KGdTl3InS5 (R-3m) was studied in ML-r2SCAN and r2SCAN+rVV10, where its α_el equals 42 Å³ per formula unit.

Au3S6Tl (Cmc2_1) was studied in ML-HSE06 hybrid DFT, where its α_el equals 41 Å³ per formula unit.

CoF8Ni3 (C222) was studied in ML-r2SCAN+U+rVV10 and HSE06, where its α_el equals 11 Å³ per formula unit.

Within ML-HSE06 hybrid DFT, K9Li3Mg2Te8 (P2_1) is found to have an α_el of 79 Å³ per formula unit.

CoCrMgO4 (Imma) was studied in ML-HSE06 hybrid DFT, where its α_el equals 9 Å³ per formula unit.

GeHgTe4Tl2 (I-42m) was studied in ML-r2SCAN and r2SCAN+rVV10, where its α_el equals 48 Å³ per formula unit.

Ba2InCr3S8 (R-3m) was studied in ML-HSE06 hybrid DFT, where its α_el equals 49 Å³ per formula unit.

Ti2PtO6 (Ibam) was studied in ML-HSE06 hybrid DFT, where its α_el equals 15 Å³ per formula unit.

N4TbTiV (P2_1/c) was studied in ML-HSE06 hybrid DFT, where its α_el equals 15 Å³ per formula unit.

Ac2I3N2SbSr3 (C2/m) was studied in ML-HSE06 hybrid DFT, where its α_el equals 49 Å³ per formula unit.

La2O6Se (I4_1/acd) was studied in ML-HSE06 hybrid DFT, where its α_el equals 14 Å³ per formula unit.

Within ML-HSE06 hybrid DFT, AuBaLaSe2Te (Cmcm) is found to have an α_el of 29 Å³ per formula unit.

monoclinic F4Hf was studied in ML-r2SCAN meta-GGA, where its α_el equals 5.0 Å³ per formula unit.

Cs2NaVS4 (Fddd) was studied in ML-HSE06 hybrid DFT, where its α_el equals 27 Å³ per formula unit.

F4GaSn (C2/m) was studied in ML-HSE06 hybrid DFT, where its α_el equals 9 Å³ per formula unit.

Mg3Ga2Ge2Se3S2 (Cmcm) was studied in ML-HSE06 hybrid DFT, where its α_el equals 39 Å³ per formula unit.